Machine-learning estimates, not calculations

{"compound": "InGaZnO4", "space_group": "P2/m", "system": "Ti_In-W_Ga pair, an ordered alloy", "method": "ML-estimated HSE06", "pair binding energy for a Fermi level at mid-gap [eV]": -0.64}
{"compound": "wurtzite GaN", "system": "B_Ga-B_Ga complex", "method": "ML-predicted HSE06", "complex binding energy with E_F at mid-gap [eV]": -0.05}
{"compound": "Hf0.5Zr0.5O2 in hafnia's polar orthorhombic form, with Hf and Zr in alternate (001) planes", "system": "nearest-neighbour configuration of Br occupying one O site and Si at a site normally held by Hf", "method": "ML-predicted HSE06", "neutral binding energy [eV]": 1.43}
{"compound": "bixbyite In2O3", "system": "Sr_In-Ti_In complex", "method": "ML-predicted HSE06", "energy lowering upon pairing, Sr_In(0) + Ti_In(+1) → Sr_In–Ti_In(+1) [eV]": 0.42}
{"compound": "2H-WSe2", "space_group": "P63/mmc", "system": "Cd in place of one W atom paired with P replacing a W atom", "method": "estimated HSE06", "binding energy evaluated at the conduction band's bottom [eV]": -0.56}
{"compound": "polar orthorhombic HfO2", "system": "Be on Hf's site next to Sr on Hf's site", "method": "ML-estimated HSE06", "binding energy (positive if they attract) (Be_Hf(-2) + Sr_Hf(-2) → Be_Hf–Sr_Hf(-4)) [eV]": -0.05}
{"compound": "zinc-blende ZnS", "space_group": "F-43m", "system": "Si at a site normally held by Zn and one Ag atom in place of a host Zn atom on neighbouring sites", "method": "ML-HSE06", "binding energy evaluated at mid-gap [eV]": 1}
{"compound": "zinc-blende GaAs", "space_group": "F-43m", "system": "Sr at a Ga site beside Cu in place of one Ga atom", "method": "ML-HSE06", "neutral complex dissociation energy [eV]": 0.55}
{"compound": "zinc-blende SiGe", "system": "Be on Si's site next to Pd on Si's site, an ordered alloy", "method": "surrogate HSE06", "binding energy (positive if they attract) (Fermi level at mid-gap) [eV]": 0.11}
{"compound": "monoclinic ZrO2", "space_group": "P21/c", "system": "Ge substituting for Zr in the first coordination shell of an interstitial Cl atom", "method": "ML-HSE06", "association energy for Ge_Zr(0) + Cl_i(-1) → Ge_Zr–Cl_i(-1) [eV]": 0.81}
{"compound": "diamond-cubic Ge", "space_group": "Fd-3m", "system": "O interstitial paired with one Te atom in place of a host Ge atom at nearest-neighbour distance", "method": "ML-estimated HSE06", "equilibrium binding energy at mid-gap [eV]": 0.11}
{"compound": "cassiterite (SnO2)", "system": "Si substituting for Sn directly beside substitutional Nb on the Sn site", "method": "ML-predicted HSE06", "binding energy of the complex formed via Nb_Sn(+1) + Si_Sn(+1) → Nb_Sn–Si_Sn(+2) [eV]": -0.03}
{"compound": "alpha-Al2O3", "system": "Zn_Al substitutional defect in the first coordination shell of the O_i defect", "method": "ML-predicted HSE06", "binding energy in the neutral charge state [eV]": 1.16}
{"compound": "β-Ga2O3", "system": "nearest-neighbor pair of substitutional rhenium on the gallium sublattice and chlorine on the oxygen site", "method": "surrogate HSE06", "reaction energy gain for Cl_O(+1) + Re_Ga(0) → Cl_O–Re_Ga(+1) [eV]": 0.04}
{"compound": "C", "space_group": "Fd-3m", "system": "one Zn atom in place of a host C atom and the B_C substitutional defect on neighbouring sites", "method": "estimated HSE06", "neutral complex dissociation energy [eV]": 2.7}
{"compound": "4H-SiC", "system": "Be on the Si sublattice adjacent to Se at a site normally held by Si", "method": "ML-predicted HSE06", "binding energy for E_F pinned at mid-gap [eV]": 2.04}